Machine-learning estimates, not calculations

## TmIn3(110)/VNi3(001) stack
surrogate r2SCAN+rVV10 results
work of separation (WoS): 3.05 J/m^2

## BaF2(110)/AgInSe2(101) stack
surrogate r2SCAN+rVV10 results
work of separation (WoS): 0.45 J/m^2

## TiN(100)/Pd2Ge(10-10) stack
surrogate r2SCAN+rVV10 results
work of separation (WoS): 1.93 J/m^2

## MgAu(111)/bcc W(100) stack
surrogate r2SCAN+rVV10 results
work of separation (WoS): 3.27 J/m^2

## P63/mmc Tl(10-10) on R-3 MgTiO3(01-12)
surrogate r2SCAN+rVV10 results
remark: this method failed a lab check: work of separation
work of separation (WoS): 0.51 J/m^2

## Pm-3m TmTl(100) on I4/mmm Y2BiO2(103)
surrogate r2SCAN+rVV10 results
work of separation (WoS): 2.01 J/m^2

## TaRu(110)/LaSn3(111) stack
surrogate r2SCAN+rVV10 results
work of separation (WoS): 2.93 J/m^2

## Pm-3m MgAu(110) on P6/mmm TaB2(10-12)
surrogate r2SCAN+rVV10 results
work of separation (WoS): 2.44 J/m^2

## Tm2O2S(0001)/KLaO2(0001) stack
surrogate r2SCAN+rVV10 results
work of separation (WoS): 0.41 J/m^2

## VIr3(110)/P(010) stack
surrogate r2SCAN+rVV10 results
remark: this method failed a lab check: work of separation
work of separation (WoS): 3.63 J/m^2

## NbPd3(112)/Ba3P2O8(0001) stack
surrogate r2SCAN+rVV10 results
remark: this method failed a lab check: work of separation
work of separation (WoS): 0.82 J/m^2

## SrGa4(112)/Li(110) stack
surrogate r2SCAN+rVV10 results
work of separation (WoS): 1.42 J/m^2

## NiB(010)/V3Sb(110) stack
surrogate r2SCAN+rVV10 results
work of separation (WoS): 4.25 J/m^2

## AgMg(110)/Si-ended La2SiO5(010) stack
surrogate r2SCAN+rVV10 results
remark: this method failed a lab check: a work of adhesion's change between two substrates
interfacial cleavage energy: 0.83 J/m^2

## Nb5N6(0001)/TiTc(100) stack
surrogate r2SCAN+rVV10 results
work of separation (WoS): 2.8 J/m^2

## R-3m HgIn(10-14) on P42/mnm RuO2(110)
surrogate r2SCAN+rVV10 results
work of separation (WoS): 1.58 J/m^2

## PdCoO2(0001)/NdHg(100) stack
surrogate r2SCAN+rVV10 results
work of separation (WoS): 5.14 J/m^2

## Hf5Si3(0001)/Ca(100) stack
surrogate r2SCAN+rVV10 results
work of separation (WoS): 2 J/m^2

## MoB2(10-11)/TiC(100) stack
surrogate r2SCAN+rVV10 results
work of separation (WoS): 4.17 J/m^2

## HgCdTe2(100) [zincblende (110)]/OsAl2(110) stack
surrogate r2SCAN+rVV10 results
work of separation (WoS): 1.51 J/m^2

## CoSn2(101)/MnBi(10-10) stack
surrogate r2SCAN+rVV10 results
work of separation (WoS): 1.26 J/m^2

## Si2N2O(100)/GaF3(0001) stack
surrogate r2SCAN+rVV10 results
work of separation (WoS): 2.19 J/m^2

## Mo(110)/Sn-ended CaSnO3(010) stack
surrogate r2SCAN+rVV10 results
remark: this method failed a lab check: a work of adhesion's change between two substrates
interfacial cleavage energy: 3.09 J/m^2

## MoSi2(101)/MoGe2(001) stack
surrogate r2SCAN+rVV10 results
work of separation (WoS): 3.3 J/m^2